Estimated by a model fitted to DFT

film of cubic Cu (100) on cubic TaRuSb (110); ML-predicted r2SCAN+rVV10 (remark: this method failed a lab check: work of separation); work per unit area to separate the interface into two free surfaces 3.2 J/m2
film of cubic Na (110) on cubic Co2FeGa (100); ML-predicted r2SCAN+rVV10; work per unit area to separate the interface into two free surfaces 1.6 J/m2
film of orthorhombic Ba2ZnAs2 (010) on cubic BAs (110); ML-predicted r2SCAN+rVV10; work per unit area to separate the interface into two free surfaces 0.6 J/m2
film of tetragonal Cu2ZnSnS4 (100) on tetragonal BaHI (001); ML-predicted r2SCAN+rVV10; work per unit area to separate the interface into two free surfaces 0.2 J/m2
Pm-3m YPt3(110) on I4/mcm V5Si3(110); ML-predicted r2SCAN+rVV10; work per unit area to separate the interface into two free surfaces 4.9 J/m2
I4/mmm TiGa3(112) on Pnma MoGe2(001); ML-predicted r2SCAN+rVV10; work per unit area to separate the interface into two free surfaces 3 J/m2
film of hexagonal Pt2Si3 (0001) on orthorhombic Ag2BaSnS4 (010); ML-predicted r2SCAN+rVV10 (remark: this method failed a lab check: work of separation); work per unit area to separate the interface into two free surfaces 0.9 J/m2
film of cubic BaSnO3 (110) on tetragonal AgAlS2 (101); ML-predicted r2SCAN+rVV10; work per unit area to separate the interface into two free surfaces 1 J/m2
Pnma PdGe(011) on Im-3m Na(100); ML-predicted r2SCAN+rVV10; work per unit area to separate the interface into two free surfaces 1.5 J/m2
Fm-3m DyH2(110) on Pm-3m CoAl(100); ML-predicted r2SCAN+rVV10; work per unit area to separate the interface into two free surfaces 3 J/m2
film of hexagonal NbB2 (0001) on orthorhombic Cu3Al (021); ML-predicted r2SCAN+rVV10; work per unit area to separate the interface into two free surfaces 4 J/m2
Cu3Au(111) on TaB(101) (CrB structure); ML-predicted r2SCAN+rVV10 (remark: this method has passed no lab check, and failed one on pairs that react); reversible work per unit area to separate the interface into two free surfaces 3.5 J/m2
film of cubic ZrRu (110) on hexagonal V2AlC (0001); ML-predicted r2SCAN+rVV10; work per unit area to separate the interface into two free surfaces 4.5 J/m2
film of cubic RuAl (100) on tetragonal Rb2CaH4 (001); ML-predicted r2SCAN+rVV10 (remark: this method failed a lab check: work of separation); work per unit area to separate the interface into two free surfaces 1.3 J/m2
film of cubic GeTe (100) on tetragonal NaMgAs (001); ML-predicted r2SCAN+rVV10; work per unit area to separate the interface into two free surfaces 0.5 J/m2
film of tetragonal TiGa3 (001) on cubic K2O (110); ML-predicted r2SCAN+rVV10 (remark: this method failed a lab check: work of separation); work per unit area to separate the interface into two free surfaces 1.3 J/m2
film of rhombohedral BaGeF6 (10-10) on cubic Rb2PbCl6 (100); ML-predicted r2SCAN+rVV10; work per unit area to separate the interface into two free surfaces 0.4 J/m2
Fm-3m Cu(110) on P42/mnm MoO2(001); ML-predicted r2SCAN+rVV10; work per unit area to separate the interface into two free surfaces 2 J/m2
film of cubic Co (111) on monoclinic HfZrO4 (102) [ferroelectric hafnia (210)]; ML-predicted r2SCAN+rVV10 (remark: this method failed a lab check: work of separation); work per unit area to separate the interface into two free surfaces 1.4 J/m2
P63/mmc AuSn(0001) on P-6m2 GaSe(0001); ML-predicted r2SCAN+rVV10 (remark: this method failed a lab check: work of separation); work per unit area to separate the interface into two free surfaces 0.4 J/m2
film of rhombohedral ZnSnF6 (01-12) on orthorhombic PtF4 (110); ML-predicted r2SCAN+rVV10; work per unit area to separate the interface into two free surfaces 0.9 J/m2
film of orthorhombic Y3Ge4 (001) on rhombohedral ZnSnO3 (11-20); ML-predicted r2SCAN+rVV10 (remark: this method failed a lab check: work of separation); work per unit area to separate the interface into two free surfaces 2.2 J/m2
film of hexagonal Hf5Ge3 (10-10) on orthorhombic SrNbO3 (100); ML-predicted r2SCAN+rVV10; work per unit area to separate the interface into two free surfaces 2.8 J/m2
film of cubic HfMo2 (111) on orthorhombic BaCl2 (001); ML-predicted r2SCAN+rVV10 (remark: this method failed a lab check: work of separation); work per unit area to separate the interface into two free surfaces 1 J/m2